Machine-learning estimates for known or invented materials (not simulated directly):

* TiW (space group No. 227), migration of the Ti vacancy, path: the easiest: ML-r2SCAN on a learned potential's paths migration barrier 0.48 eV
* titania (space group No. 225), (111) surface: ML-r2SCAN+rVV10 E_vac − E_VBM 7.43 eV
* bilayer CuNiP2Cl6: ML-r2SCAN+rVV10 (remark: this method failed a lab check) W_sep 0.204 J m-2
* amorphous Ta65W22Ge13 oxide: ML-r²SCAN (remark: a learned potential made the glass) static relative permittivity 15.0
* AlCrO4 (space group No. 14): ML-r2SCAN, quasi-harmonic to first order mean linear thermal expansion coefficient at 300 K from r2SCAN 5.8 ppm/°C
* Ca6ScGa(InO3)6 (space group No. 148), (31-42) surface, from the bulk band edges: ML-HSE06 E_vac − E_VBM 6.40 eV
* SrHfO3/K0.5Na0.5Ta0.25Nb0.75O3 heterojunction grown on PrScO3(001): an ML model of a dielectric-dependent hybrid + spin-orbit coupling (remark: this method failed a lab check) conduction band offset (K0.5Na0.5Ta0.25Nb0.75O3 relative to SrHfO3) -2.82 eV
* YGaxSc1−xO3 (x = 0.75)/LaAlxGa1−xO3 (x = 0.75) heterojunction grown on YGa0.75Sc0.25O3(001): an ML model of a dielectric-dependent hybrid + spin-orbit coupling (remark: this method failed a lab check) valence band offset (YGa0.75Sc0.25O3 relative to LaAl0.75Ga0.25O3) -0.16 eV
* a-Co54Nb33Hf13: ML-r²SCAN (remark: a learned potential made the glass; the modulus is about 15% above a fully relaxed glass's) modulus of elasticity 131 GPa
* amorphous B65Nb25Al10 oxide: ML-r2SCAN+rVV10 (remark: a learned potential made the glass) formation energy per atom (E_form) -2.65 eV atom⁻¹
* CsTaSBr4 (space group C2): ML-r2SCAN+rVV10 predicted band-gap energy 2.37 eV
* a-Sn0.7Nb0.3O2.15/Si stack: ML-r2SCAN with hybrid band edges, after melting in r2SCAN (remark: this method failed a lab check) conduction band offset (Sn0.7Nb0.3O2.15 relative to Si) -0.52 eV